{"formula": "hexagonal Zr5Ge3B (11-20)", "sg": "P63/mcm, #193", "xc": "ML-DFT (r2SCAN)", "workfunction [eV]": 4.25}
{"formula": "monoclinic AuCu3SiSe5 (001)", "sg": "P21, #4", "xc": "ML-DFT (r2SCAN)", "IP [eV]": 5.07}
{"formula": "tetragonal ZnGeN2", "sg": "I-42d, #122", "case": "Ge-on-N antisite defect", "xc": "ML-DD-RSH-CAM", "remark": "further charges may be stable", "trap level Et − Ev (0/−) [eV]": 2.57}
{"formula": "monoclinic Re2ScO6 (111)", "sg": "P21/c, #14", "xc": "ML-DFT (r2SCAN)", "specific surface energy [J/m^2]": 1.56}
{"formula": "monoclinic W2Ta2SnZr12O36", "sg": "C2, #5", "xc": "ML-DFT (r2SCAN)", "electron effective mass m* [m0]": 6.0}
{"formula": "monoclinic V3In2MgAgO12", "sg": "C2/c, #15", "case": "at 300 kelvin", "xc": "ML-DFT (r2SCAN)", "lattice contribution to thermal conductivity in the isotopically pure limit [W m⁻¹ K⁻¹]": 1.60}
{"formula": "rhombohedral W2CSe", "sg": "R-3m, #166", "xc": "ML-DFT (r2SCAN)", "formation enthalpy [eV atom⁻¹]": -0.04}
{"formula": "triclinic C12H14N4S2 (10-1)", "sg": "P-1, #2", "xc": "ML-r²SCAN+rVV10", "specific surface energy [J/m^2]": 0.13}
{"formula": "tetragonal Hf2As2O9 (103)", "sg": "I41/amd, #141", "xc": "ML-DFT (r2SCAN)", "IP [eV]": 7.54}
{"formula": "Pd (100)–single-layer α-In2Se3 (tetrahedral In down) interface", "xc": "ML-r²SCAN+rVV10 with HSE06 band edges", "remark": "this method failed a lab check", "electron barrier height [eV]": 0.42}
{"formula": "orthorhombic HfCuCsGe3", "sg": "Cmcm, #63", "xc": "ML-DFT (r2SCAN)", "G [GPa]": 28.5}
{"formula": "Ba4RaBr10", "sg": "I4/m", "xc": "ML-hybrid DFT (HSE06)", "estimated bandgap energy [eV]": 5.61}
{"formula": "Y2RhPt", "sg": "Pmc21", "case": "(010) surface", "xc": "ML-DFT (r2SCAN)", "workfunction [eV]": 3.11}
{"formula": "orthorhombic Zn2GaO5B", "sg": "Ima2, #46", "xc": "ML-hybrid DFT (HSE06)", "estimated bandgap energy [eV]": 3.92}
{"formula": "orthorhombic ordered ZnTe0.8S0.2", "sg": "Imm2, #44", "case": "substitutional Cu on the Zn site", "xc": "ML-r²SCAN+rVV10 with HSE06 band edges", "remark": "further charges may be stable", "trap level Et − Ev (0/−) [eV]": 0.26}
{"formula": "orthorhombic Au10Pd2Ba", "sg": "Fmmm, #69", "xc": "ML-DFT (r2SCAN)", "estimated bandgap energy [eV]": 0.00}